- Ba3InN3 (P63/m): ML-HSE06 refractive index (RI) 2.56
- orthorhombic YB₂O₄F (Pbca): ML-HSE06 refractive index (RI) 1.626
- monoclinic C₂₃H₁₄N₂ (P2₁): ML-r2SCAN refractive index (RI) 1.91
- Pb2HfMnO6 (R3m): ML-HSE06, of the electrons alone, at long wavelengths refractive index (RI) 2.48
- CaBiSe2F (Pmm2): ML-r2SCAN and r2SCAN+rVV10 refractive index (RI) 3.34
- Ba2GdTaO6 (P-3m1): ML-PBE0, of the electrons alone, at long wavelengths refractive index (RI) 1.98
- monoclinic ZrGeO₃ (C2/c): ML-HSE06 refractive index (RI) 2.10
- cubic ZnMg₃₁O₃₂ (Pm3̄m): ML-HSE06 refractive index (RI) 1.72
- tetragonal Ni₁₄ZnCaB₂O₁₉ (P4/mmm): ML-HSE06 refractive index (RI) 2.12
- orthorhombic Li₂SrB₂F₁₀ (Cmcm): ML-r2SCAN refractive index (RI) 1.379
- GdLu3Bi8Cl4O16 (P2/m): ML-HSE06 refractive index (RI) 2.14
- monoclinic Cu₃K₂Cl₂F₆ (P2₁/c): ML-HSE06 refractive index (RI) 1.579
- orthorhombic Ca₃S₂O₇ (Cmc2₁): ML-HSE06 refractive index (RI) 1.71
- tetragonal ordered AlSb₀.₅As₀.₅ (I4̄2d): ML-r2SCAN and r2SCAN+rVV10 refractive index (RI) 3.04
- AsSBr (Pnma): ML-r2SCAN and r2SCAN+rVV10 refractive index (RI) 2.83
- hexagonal Nb₂TiCaBa₄O₁₂ (P6₃mc): ML-r2SCAN refractive index (RI) 2.09